compound & space group & system & functional & remark & E$_{f}$(q = 0, E$_{F}$ = E$_{VBM}$) [eV] \\
\hline
MgZn2S3 & Imm2 & Li on Zn's site, in the growth that favours it most & ML-r2SCAN with HSE06 band edges & further charges may be stable & 1.27 \\
BaAl$_{2}$O(SbO$_{3}$)$_{2}$ & R32, No. 155 & Si dopant on an Al site, defect formation energy minimized over growth conditions & ML-r2SCAN with HSE06 band edges & further charges may be stable & 1.74 \\
ordered LiIn$_{0.5}$Ga$_{0.5}$Te$_{2}$ & I-4, No. 82 & vacancy on the Li sublattice, defect formation energy minimized over growth conditions & ML-r2SCAN with HSE06 band edges & further charges may be stable & 1.12 \\
BaTe$_{4}$O$_{9}$ & C2/c, No. 15 & F dopant on an O site, defect formation energy minimized over growth conditions & ML-r2SCAN with HSE06 band edges & further charges may be stable & 1.38 \\
KSi$_{2}$AgAu$_{2}$S$_{5}$ & I-4m2, No. 119 & Au-on-Ag antisite, defect formation energy minimized over growth conditions & ML-r2SCAN with HSE06 band edges & further charges may be stable & 0.10 \\
AgZn2InS4 & I-42m & Ag on Zn's site, in the growth that favours it most & ML-r2SCAN with HSE06 band edges & further charges may be stable & 0.74 \\
Sr$_{6}$Y$_{2}$Ga$_{4}$O$_{15}$ & C2, No. 5 & Mg dopant on a Ga site, defect formation energy minimized over growth conditions & ML-r2SCAN with HSE06 band edges & further charges may be stable & 1.66 \\
Ra$_{2}$SrSe$_{3}$ & Immm, No. 71 & Ba dopant on a Sr site, defect formation energy minimized over growth conditions & ML-r2SCAN with HSE06 band edges & further charges may be stable & 0.06 \\
ordered Ga$_{0.75}$In$_{0.25}$P & I-42m, No. 121 & vacancy on the Ga sublattice, defect formation energy minimized over growth conditions & ML-r2SCAN with HSE06 band edges & further charges may be stable & 3.36 \\
Sr$_{2}$AlGeP & P2$_{1}$/m, No. 11 & U dopant on a Ge site, defect formation energy minimized over growth conditions & ML-r2SCAN+rVV10 with HSE06 band edges & further charges may be stable & 2.03 \\
In$_{2}$SiSe$_{3}$ & P-1, No. 2 & Se interstitial, defect formation energy minimized over growth conditions & ML-r2SCAN+rVV10 with HSE06 band edges & further charges may be stable & 1.02 \\
Fe$_{6}$TeO$_{12}$ & R-3, No. 148 & N dopant on an O site, defect formation energy minimized over growth conditions & ML-r2SCAN+rVV10 with HSE06 band edges & further charges may be stable & 4.07 \\
Bi$_{2}$Ge$_{3}$O$_{9}$ & P6$_{3}$/m, No. 176 & Mg dopant on a Bi site, defect formation energy minimized over growth conditions & ML-r2SCAN with HSE06 band edges & further charges may be stable & 2.53 \\
ZrS3 & P21/m & P on S's site, in the growth that favours it most & ML-r2SCAN+rVV10 with HSE06 band edges & further charges may be stable & 1.64 \\
Na8N2O & I41md & interstitial Na, in the growth that favours it most & ML-r2SCAN with HSE06 band edges & further charges may be stable & 1.31 \\
chalcopyrite BeGeAs$_{2}$ & - & Ge interstitial, defect formation energy minimized over growth conditions & ML-r2SCAN with HSE06 band edges & further charges may be stable & 4.38 \\
ZrNiSn & F-43m, No. 216 & H in an interstitial position, defect formation energy minimized over growth conditions & ML-r2SCAN with HSE06 band edges & further charges may be stable & 1.20 \\
Sc$_{3}$O$_{4}$F & Cmcm, No. 63 & P dopant on an O site, defect formation energy minimized over growth conditions & ML-r2SCAN with HSE06 band edges & further charges may be stable & 3.39 \\
Mg$_{2}$GeO$_{4}$ & Fd-3m, No. 227 & H in an interstitial position, defect formation energy minimized over growth conditions & ML-r2SCAN with HSE06 band edges & further charges may be stable & 2.88 \\
ordered Mg$_{0.75}$Cd$_{0.25}$Se & P-43m, No. 215 & Li dopant on a Mg site, defect formation energy minimized over growth conditions & ML-r2SCAN+rVV10 with HSE06 band edges & further charges may be stable & 1.11 \\
GaSc$_{2}$P$_{3}$ & Cm, No. 8 & P-on-Ga antisite, defect formation energy minimized over growth conditions & ML-r2SCAN with HSE06 band edges & further charges may be stable & 1.65 \\
BAs & P63mc & Sn on As's site, in the growth that favours it most & ML-r2SCAN+rVV10 with HSE06 band edges & further charges may be stable & 2.45 \\
SnO$_{2}$ & Ibam, No. 72 & As dopant on a Sn site, defect formation energy minimized over growth conditions & ML-r2SCAN+rVV10 with HSE06 band edges & further charges may be stable & 0.61 \\
Ba$_{2}$SnAs$_{2}$ & P2$_{1}$/c, No. 14 & O dopant on an As site, defect formation energy minimized over growth conditions & ML-r2SCAN+rVV10 with HSE06 band edges & further charges may be stable & 1.51 \\